Machine-learning estimates for materials that may not exist (not simulated directly).

## GaNiTm (Pnma), (Ni_Ga + Ga_Ni) defect complex, charge: 0
ML-r2SCAN results
energy to exchange two nearby atoms: 1.1 eV

## Be$_{16}$Fe$_7$ScSn$_8$Te$_{32}$ (I$\bar{4}$2m)
ML-r2SCAN results
energy of formation: -0.3 eV per atom

## CaTe$_2$ (Pa$\bar{3}$)
ML-r2SCAN results
static permittivity: 11

## LaZnSbO (R-3m), (01-12) surface, from the bulk band edges
ML-HSE06 results
ionization potential: 3.6 eV

## Ag$_4$CaSc$_2$ (I4/mmm), neutral Sc monovacancy ($\mathrm{V_{Sc}}$), Sc-rich
ML-r2SCAN results
defect formation energy: 1.9 eV

## Sb$_2$SrTi (R$\bar{3}$m)
ML-r2SCAN results
energy of formation: -0.8 eV per atom

## amorphous Al64Si31La5 oxide
an ML model of a learned potential results
density: 2.9 g/cm³

## film of cubic ScPd$_3$(100) on trigonal Te(10$\bar{1}$0)
ML-r2SCAN+rVV10 with HSE06 band edges results
remark: this method failed a lab check
electron barrier: 0.3 eV

## film of W(110) (Im$\bar{3}$m) on monoclinic V$_2$O$_5$(001)
ML-r2SCAN+rVV10 with HSE06 band edges results
remark: this method failed a lab check
electron barrier: 0.2 eV

## KNi12Be8HgSb4 (P4/mmm), K migration by the vacancy mechanism, charge: 2, path: the easiest
ML-HSE06 on a learned potential's paths results
migration barrier: 0.9 eV

## BiI$_3$ (bismuth triiodide) (P$\bar{3}$1m), Pb atom occupying a Bi lattice site ($\mathrm{Pb_{Bi}}$)
ML-r2SCAN+rVV10 with HSE06 band edges results
remark: further charges may be stable
transition level above valence band (0/-1): 0.7 eV

## Rh$_3$Sb$_2$Sc (C2/m)
ML-r2SCAN results
bulk modulus: 155 GPa